{"compound": "Dy2AlSc", "space_group": "P21/m, no. 11", "method": "ML-r2SCAN meta-GGA", "interband ε2 (0.75 eV)": 39.1}
{"compound": "Cs2PdPt10", "space_group": "I4/mmm, no. 139", "method": "ML-r2SCAN meta-GGA", "interband ε2 (0.75 eV)": 52}
{"compound": "Mn2Be17V2Mo3", "space_group": "R3", "method": "ML-r2SCAN meta-GGA", "interband ε2 (0.75 eV)": 48.7}
{"compound": "La2Pt4PdSb3", "space_group": "P-4m2, no. 115", "method": "ML-r2SCAN meta-GGA", "interband ε2 (0.75 eV)": 30.9}
{"compound": "LaPdAs", "space_group": "P63mc, no. 186", "method": "ML-r2SCAN meta-GGA", "interband ε2 (0.75 eV)": 1.65}
{"compound": "Y14Sc2CoNi7As16", "space_group": "I41md, no. 109", "method": "ML-r2SCAN meta-GGA", "interband ε2 (0.75 eV)": 18.7}
{"compound": "Sc4AuAsSe2", "space_group": "P2/m", "method": "ML-r2SCAN meta-GGA", "interband ε2 (0.75 eV)": 28.4}
{"compound": "NiPd5In2", "space_group": "P4/nmm, no. 129", "method": "ML-r2SCAN meta-GGA", "interband ε2 (0.75 eV)": 60}